Approximate values from a learned model for real and hypothetical materials (not calculations).

CaSnO3/Sr0.5Pb0.5Zr0.25Sn0.75O3 heterostructure grown on YAl0.5Sc0.5O3(001); an ML model of a dielectric-dependent hybrid with spin–orbit coupling (remark: this method failed a lab check); hole barrier from CaSnO3 into Sr0.5Pb0.5Zr0.25Sn0.75O3 -1.41 eV
β-Al0.75In0.25GaO3/β-AlGaO3 on β-Al1.25Ga0.75O3(001); an ML model of a dielectric-dependent hybrid with spin–orbit coupling (remark: this method failed a lab check); hole barrier from β-Al0.75In0.25GaO3 into β-AlGaO3 0.15 eV